Approximate values: calculated results with some random noise added.

In the approximate r2SCAN (VASP, relaxed) description of the As_Si defect coordinated to 3 Ge and 1 Si at site 2 in plane 4 of Si₀.₅Ge₀.₅/a-Ti₀.₅₀(Si,Ge)0.50 junction sample 2, the dopant segregation energy referenced to the bulk is about -0.18 eV.
As for the In impurity occupying Si site 4 in atomic plane 2 of an amorphous Ni₀.₅₀(Si,Ge)0.50 contact to Si₀.₅Ge₀.₅ (sample 4, neighbouring atoms: 1 Ni, 2 Ge and 2 Si), the dopant segregation energy referenced to the bulk with approximate HSE06 + SOC comes out at about -0.99 eV.
This section concerns P for Si in plane 2 (site 1, with 4 Si as neighbours) at a contact of amorphous Co0.50Si0.50 on Si, sample 2, whose dopant segregation energy referenced to the bulk in approximate HSE06 + SOC is about -1.18 eV.
The approximate HSE06 (Ansatz, unrelaxed, k points: 2) value of the dopant segregation energy referenced to the bulk for the P_Si defect coordinated to 3 Ge and 1 Si at site 1 in plane 2 of Si₀.₅Ge₀.₅/a-Ni₀.₅₀(Si,Ge)0.50 junction sample 4 is about -1.10 eV.
Note that the approximate r2SCAN (Ansatz, unrelaxed) dopant segregation energy referenced to the bulk for the B-doped a-Ti₀.₅₀Si₀.₅₀/Si contact (sample 22, dopant on Si site 1 in plane 3, with 4 Si neighbors) is about -0.3 eV.
